- MgIrF₆ (R3̄, #148): ML-r²SCAN vibrational free energy at 600 K -74 meV per atom
- SrCuScTe3 (Cmcm): ML-r²SCAN vibrational free energy at 600 K -217 meV per atom
- ZnFeTi₂O₆ (P3̄1m, #162): ML-r²SCAN+U vibrational free energy at 600 K -42 meV per atom
- Rb₂NaC₆N₉ (P6₃/m, #176): ML-r²SCAN vibrational free energy at 600 K -33 meV per atom